Estimates for ideal, clean interfaces

Calculations on the Ba₅Nb₄O₁₅ (0001)/FeSe₂ (001) interface with ML-r2SCAN+rVV10 yield a work per unit area to separate the interface into two free surfaces of 0.53 J/m^2. With ML-r2SCAN+rVV10, we obtain for the Sn (101)/MnF₂ (100) interface (remark: this method failed a lab check: work of separation) a work per unit area to separate the interface into two free surfaces of 0.42 J/m^2. Calculations on the MnAl (001)/Mo₂B (101) interface with ML-r2SCAN+rVV10 yield a work per unit area to separate the interface into two free surfaces of 4.71 J/m^2. Calculations on the NbB (010)/CoAl (100) interface with ML-r2SCAN+rVV10 yield a work per unit area to separate the interface into two free surfaces of 5.48 J/m^2. Calculations on the LaN (100)/RbMnF₃ (100) interface with ML-r2SCAN+rVV10 yield a work per unit area to separate the interface into two free surfaces of 1.47 J/m^2. Calculations on the NiAl (110)/Nd₂O₂Se (0001) interface with ML-r2SCAN+rVV10 (remark: this method failed a lab check: work of separation) yield a work per unit area to separate the interface into two free surfaces of 1.11 J/m^2. With ML-r2SCAN+rVV10, we obtain for the Si (111)/ZrMo₂O₈ (201̄) interface a work per unit area to separate the interface into two free surfaces of 1.94 J/m^2. Calculations on the Ag₂ZnSnS₄ (001)/RbAu (110) interface with ML-r2SCAN+rVV10 yield a work per unit area to separate the interface into two free surfaces of 0.79 J/m^2.